CsGaSe2 in R3m, #160 by ML-r2SCAN → static dielectric constant 9
walstromite (BaCa2Si3O9), Ca-site Li (Li_Ca) by ML-HSE06 (remark: further charges may be stable) → transition level above valence band (+1/0) 0.3 eV
Rb2NaNi2F7 in I4/mmm, #139 by ML-HSE06 → predicted band gap 6.3 eV
Rb3In2Te3S13 in C2/c, #15 by ML-HSE06 → predicted band gap 1.2 eV
Ti4CuO2 in P-3m1, #164 by ML-r2SCAN → bulk modulus 179 GPa
InGa2As3 in Cc, interstitial Al, in the growth that favours it most by ML-r2SCAN+rVV10 with HSE06 band edges (remark: further charges may be stable) → formation energy with Fermi level in mid gap 2.8 eV
Pd in Im-3m, dilute Pt solute by ML-r2SCAN → heat of solution from its element -0.1 eV
amorphous Ba0.6Ti0.18Sr0.12Pb0.1O1.18 by ML-r2SCAN+rVV10 (remark: a learned potential made the glass) → Young's modulus 43 GPa
KMn2S(HPS4)(PS4) in P21/m by ML-r2SCAN+U → electron effective mass 2.3 electron masses
SnZrO3 in Pbam, Nb on Zr's site by ML-r2SCAN with HSE06 band edges (remark: further charges may be stable) → transition level above valence band (0/-1) 2.6 eV
Nb (110) bonded to K-terminated cubic perovskite-structured KMgF3 (001) by ML-r2SCAN+rVV10 with HSE06 band edges → electron barrier 3.1 eV
amorphous Ge60Sb12S28 by ML-r2SCAN (remark: a learned potential made the glass) → static dielectric constant 24
Sc3Fe4B4C3 in I4/mmm, #139 by ML-r2SCAN → shear modulus 99 GPa
amorphous Si44Ta42Al14 oxynitride with 35% N by ML-r2SCAN (remark: a learned potential made the glass) → formation energy -2.2 eV/atom
Al3SbP2 in Cmc21, #36 by ML-r2SCAN → shear modulus 43 GPa
GdPt3 in Pm-3m, (100) surface by ML-r2SCAN → surface energy 1.9 J/m²
Cu11SnTe8Se4 in P1 by ML-r2SCAN → predicted band gap 0.0 eV
CuZn(110) on LiNbO3(11−20) (lithium niobate structure) by ML-r2SCAN+rVV10 (remark: this method failed a lab check) → work of separation 0.8 J/m²
Ba2MgAg3P in P4mm, #99 by ML-r2SCAN → formation energy -0.5 eV per atom
P-6m2 TaN (10-10)/I41/amd HfSiO4 (100) by ML-r2SCAN+rVV10 with HSE06 band edges (remark: this method failed a lab check) → electron barrier 3.7 eV
F-43m GaSb (111)A/R-3m RbTmS2 (0001) interface, fit 3 by ML-r2SCAN+rVV10 with HSE06 band edges (remark: 4f levels left out) → valence offset (film less substrate) -0.1 eV
single-layer SnS in contact with ZrC (100) by ML-r2SCAN+rVV10 → unrelaxed work of separation 0.9 J/m²
NaSbO3/YScO3 on NdScO3(001) by an ML model of a dielectric-dependent hybrid + SOC (remark: this method failed a lab check) → hole barrier from the first layer into the second -0.6 eV
4H-SiC covered by a-Mg0.7Sm0.3O1.15 by ML-r2SCAN with hybrid band edges (remark: a learned potential made the glass; this method failed a lab check; 4f levels left out) → electron barrier -0.1 eV